Within ML-r2SCAN+rVV10 with HSE06 band edges, P63/mmc Tm(10-10) on Fm-3m RbCl(100), fit 2 (remark: this method failed a lab check; 4f levels left out) is found to have an E_c − E_F at the interface of 0.67 eV.
Within ML-r2SCAN+rVV10 with HSE06 band edges, the Ti2O (0001)/CdZnTe2 (001) [zincblende (100)] interface (remark: this method failed a lab check) is found to have an E_c − E_F at the interface of 0.50 eV.
the HfGe2 (001)/PtO2 (010) interface was studied in ML-r2SCAN+rVV10 with HSE06 band edges (remark: this method failed a lab check), where its E_c − E_F at the interface equals 0.83 eV.
Within ML-r2SCAN+rVV10 with HSE06 band edges, the V3Ge (100)/GaAs (100) interface (remark: this method failed a lab check) is found to have an E_c − E_F at the interface of 0.94 eV.
Within ML-r2SCAN+rVV10 with HSE06 band edges, the hexagonal La (0001)/SnWO4 (010) interface (remark: this method failed a lab check) is found to have an E_c − E_F at the interface of -0.04 eV.
Within ML-r2SCAN+rVV10 with HSE06 band edges, the V3B2 (110)/In2O3 (110) interface (remark: this method failed a lab check) is found to have an E_c − E_F at the interface of -0.50 eV.
Within ML-r2SCAN+rVV10 with HSE06 band edges, the Cu (100)/AlSb (110) interface (remark: this method failed a lab check) is found to have an E_c − E_F at the interface of 0.92 eV.
the ZrB12 (110)/monoclinic HfO2 (111) interface was studied in ML-r2SCAN+rVV10 with HSE06 band edges (remark: this method failed a lab check), where its E_c − E_F at the interface equals 1.64 eV.